Calculated results with some random noise added

4H-SiC in P6₃mc, #186, C self-interstitial adjacent to Cl on the C site by approximate HSE06 (remark: Cl_C–C_i(0) has rearranged away from the named sites) → Eb for neutral pair from neutral constituents (positive means attraction) 3.83 eV
wurtzite GaN in P6₃mc, #186, N vacancy adjacent to Ge on the Ga site by approximate HSE06 → Eb for neutral pair from neutral constituents (positive means attraction) 1.36 eV
corundum (Al₂O₃), Y on the Al site adjacent to Ge on the Al site by approximate HSE06 → Eb for EF at midgap (positive means attraction) 0.15 eV
polar orthorhombic HfO₂ in Pca2₁, #29, Ta on the Hf site adjacent to Al on the Hf site by approximate HSE06 → Eb for (Al(Hf)-Ta(Hf)) (q = +1) formed from Al(Hf) (q = 0) + Ta(Hf) (q = +1) (positive means attraction) 0.32 eV